{"compound": "BaAl2C2", "space_group": "I4/mcm", "method": "ML-DFT (r2SCAN)", "remark": "without LO-TO splitting", "highest optical phonon frequency at Γ [cm^-1]": 680}
{"compound": "Sn4Bi7H3Se19", "space_group": "P21", "method": "ML-r2SCAN+rVV10", "remark": "without LO-TO splitting", "highest optical phonon frequency at Γ [cm^-1]": 1794}
{"compound": "C12H22SrO14", "space_group": "C2", "method": "ML-r2SCAN+rVV10", "remark": "without LO-TO splitting", "highest optical phonon frequency at Γ [cm^-1]": 3541}
{"compound": "Sr(NH3)2I2", "space_group": "C2/m", "method": "ML-r2SCAN+rVV10", "remark": "without LO-TO splitting", "highest optical phonon frequency at Γ [cm^-1]": 3560}
{"compound": "LiGaW2O8", "space_group": "P2/c", "method": "ML-DFT (r2SCAN)", "remark": "without LO-TO splitting", "highest optical phonon frequency at Γ [cm^-1]": 939}
{"compound": "BiHP4O12", "space_group": "P-1", "method": "ML-DFT (r2SCAN)", "remark": "without LO-TO splitting", "highest optical phonon frequency at Γ [cm^-1]": 2231}
{"compound": "Ra2As2O7", "space_group": "P-1", "method": "ML-DFT (r2SCAN)", "remark": "without LO-TO splitting", "highest optical phonon frequency at Γ [cm^-1]": 891}
{"compound": "SrBaCrNbO6", "space_group": "Pc", "method": "ML-r2SCAN+U", "remark": "without LO-TO splitting", "highest optical phonon frequency at Γ [cm^-1]": 822}
{"compound": "HfZrSnO6", "space_group": "P21/c", "method": "ML-DFT (r2SCAN)", "remark": "without LO-TO splitting", "highest optical phonon frequency at Γ [cm^-1]": 773}
{"compound": "SnSiSe3", "space_group": "P21/c", "method": "ML-r2SCAN+rVV10", "remark": "without LO-TO splitting", "highest optical phonon frequency at Γ [cm^-1]": 485}
{"compound": "ordered Mg0.5Cd0.5O", "space_group": "P42/mmc", "method": "ML-DFT (r2SCAN)", "remark": "without LO-TO splitting", "highest optical phonon frequency at Γ [cm^-1]": 569}
{"compound": "Ca3La2GeCl2O7", "space_group": "I222", "method": "ML-r2SCAN+U", "remark": "without LO-TO splitting", "highest optical phonon frequency at Γ [cm^-1]": 704}
{"compound": "SrLaFeO4", "space_group": "P4/nmm", "method": "ML-r2SCAN+U", "remark": "without LO-TO splitting", "highest optical phonon frequency at Γ [cm^-1]": 682}
{"compound": "Tl2BeO4", "space_group": "I4/m", "method": "ML-r2SCANh", "remark": "without LO-TO splitting", "highest optical phonon frequency at Γ [cm^-1]": 765}
{"compound": "Ge2SSe", "space_group": "R3m", "method": "ML-r2SCAN+rVV10", "remark": "without LO-TO splitting", "highest optical phonon frequency at Γ [cm^-1]": 340}
{"compound": "CuTiO(AsO4)", "space_group": "Pnma", "method": "ML-DFT (r2SCAN)", "remark": "without LO-TO splitting", "highest optical phonon frequency at Γ [cm^-1]": 934}